Calculated results with some random noise added

compound; space group; case; method; remark; result
sinoite (Si₂N₂O); -; N monovacancy paired with a F-for-O substitution; approximate HSE06; "F_O–v_N can rearrange into a lower defect; v_N(0) can rearrange into a lower defect; v_N can rearrange into a lower defect"; complex binding energy for F(O)′ + V(N)× → (F(O)–V(N))′ (energy cost of separating the pair) 1.28 eV
alpha-quartz SiO₂; P3₂21; F interstitial paired with a Mg-for-Si substitution; approximate HSE06; "Mg_Si–F_i(-3) may not be converged; Mg_Si–F_i can rearrange into a lower defect; F_i can rearrange into a lower defect"; complex binding energy for Mg(Si)′′ + Fᵢ′ → (Mg(Si)–Fᵢ)′′′ (energy cost of separating the pair) -1.16 eV
4H-SiC; -; Si-on-C antisite paired with a C-on-Si antisite; approximate HSE06; -; complex binding energy for C(Si)× + Si(C)× → (C(Si)–Si(C))× (energy cost of separating the pair) 2.28 eV
c-In₂O₃; -; O self-interstitial paired with a Si-for-In substitution; approximate HSE06; -; complex binding energy for Si(In)• + Oᵢ× → (Si(In)–Oᵢ)• (energy cost of separating the pair) 1.16 eV
rhombohedral LaAlO₃; R3̄c; F-for-O substitution paired with a Ca-for-La substitution; approximate HSE06; -; complex binding energy for E_F at midgap (energy cost of separating the pair) 0.12 eV
2H-MoS₂; -; Se-for-S substitution paired with a N-for-S substitution; approximate HSE06; N_S–Se_S(-1) has its parts in two layers; complex binding energy for N(S)′ + Se(S)× → (N(S)–Se(S))′ (energy cost of separating the pair) -0.21 eV
HfO2; Pca21; Sc on Hf's site next to interstitial H; approximate HSE06; -; complex binding energy for E_F at midgap (energy cost of separating the pair) 0.22 eV
wurtzite GaN; P63mc; In on Ga's site next to P on N's site; approximate HSE06; -; complex binding energy for In(Ga)× + P(N)× → (In(Ga)–P(N))× (energy cost of separating the pair) -0.05 eV
β-Ga2O3; C2/m; C on O's site next to F on O's site; approximate HSE06; C_O–F_O(+5) may not be converged; complex binding energy for C(O)•••• + F(O)• → (C(O)–F(O))••••• (energy cost of separating the pair) -1.46 eV
monoclinic ZrO₂; P2₁/c; Ge-for-Zr substitution paired with a F-for-O substitution; approximate HSE06; -; complex binding energy for neutral defects (energy cost of separating the pair) 1.82 eV
InGaZnO4; P2/m; F on O's site next to Sn on Ga's site, an ordered alloy; approximate HSE06; -; complex binding energy for F(O)• + Sn(Ga)• + 2 e⁻ → (F(O)–Sn(Ga))× (energy cost of separating the pair) -0.64 eV
HfSiO₄; I4₁/amd; P-for-Si substitution paired with a B-for-Si substitution; approximate HSE06; -; complex binding energy for neutral defects (energy cost of separating the pair) 6.3 eV
sapphire (Al₂O₃); -; Y-for-Al substitution paired with a C-for-Al substitution; approximate HSE06; the host may rearrange around C_Al–Y_Al(+3); complex binding energy for C(Al)•• + Y(Al)• → (C(Al)–Y(Al))••• (energy cost of separating the pair) 0.34 eV
tetragonal SrTiO₃; I4/mcm; O monovacancy paired with a Nb-for-Ti substitution; approximate HSE06; "sensitive to the host's soft mode; the perfect host can distort, which the reference lacks"; complex binding energy for Fermi level at the host's own trapped hole's level (energy cost of separating the pair) -0.43 eV
β-Si3N4; P63/m; C on N's site next to Ge on Si's site; approximate HSE06; -; complex binding energy for E_F at the VBM (energy cost of separating the pair) 0.6 eV
Si; -; B on a lattice site paired with Au on a lattice site; approximate HSE06; -; complex binding energy for neutral defects (energy cost of separating the pair) 0.58 eV
GaAs; -; S-for-As substitution paired with an In-for-Ga substitution; approximate HSE06; -; complex binding energy for E_F at the VBM (energy cost of separating the pair) 0.11 eV
GaP; -; P monovacancy paired with a Cd-for-Ga substitution; approximate HSE06; v_P can rearrange into a lower defect; complex binding energy for neutral defects (energy cost of separating the pair) 2.5 eV
ordered Hf₀.₅Zr₀.₅O₂; Pc; La-for-Zr substitution paired with a La-for-Hf substitution, an ordered alloy; approximate HSE06; -; complex binding energy for La(Hf)× + La(Zr)× → (La(Hf)–La(Zr))× (energy cost of separating the pair) 0.95 eV
InP; -; C-for-P substitution paired with a Be-for-In substitution; approximate HSE06; -; complex binding energy for neutral defects (energy cost of separating the pair) 0.23 eV
hexagonal La2O3; P-3m1; Sr on La's site next to a vacancy of O; approximate HSE06; -; complex binding energy for Sr(La)′ + V(O)′′ → (Sr(La)–V(O))′′′ (energy cost of separating the pair) -0.13 eV
wurtzite BeO; P63mc; vacancy of Be next to a vacancy of Be; approximate HSE06; v_Be–v_Be can rearrange into a lower defect; complex binding energy for V(Be)′ + V(Be)′ → (V(Be)–V(Be))′′ (energy cost of separating the pair) 0.29 eV
rutile SnO₂; -; Zn-for-Sn substitution paired with a N-for-O substitution; approximate HSE06; "N_O–Zn_Sn(+5) may not be converged; N_O(+4) may not be converged; the host may rearrange around N_O(+4)"; complex binding energy for N(O)•••• + Zn(Sn)• → (N(O)–Zn(Sn))••••• (energy cost of separating the pair) 4.33 eV
fluorite CaF₂; -; F monovacancy paired with a La-for-Ca substitution; approximate HSE06; -; complex binding energy for La(Ca)× + V(F)′ → (La(Ca)–V(F))′ (energy cost of separating the pair) 0.64 eV
AlN; -; Al monovacancy paired with a B-for-Al substitution; approximate HSE06; "B_Al–v_Al(+3) can rearrange into a lower defect; the host may rearrange around B_Al–v_Al(+3); B_Al–v_Al can rearrange into a lower defect; v_Al can rearrange into a lower defect"; complex binding energy for B(Al)• + V(Al)• + h⁺ → (B(Al)–V(Al))••• (energy cost of separating the pair) 0.7 eV